Neural-network predictions for known or invented materials (not first-principles results)

Within ML-r2SCAN, AgCa3 in Pm-3n is found to have an interband ε2 (0.75 eV) of 39.6.
In2MnS6Zr2 in C2/m was studied in ML-DD-r2SCANH with spin-orbit coupling, where its excess of the least direct gap over the band gap by DD-r2SCANH equals 0.196 eV.
C6Nb5 in P63/mcm was studied in ML-r2SCAN, where its absorption of a small sphere in water (400 to 700 nm) equals 11.4 μm²/μm³.
H2Mn3O7 in C2/m was studied in ML-r2SCAN+rVV10, where its distance to the next conduction band equals 0.34 eV.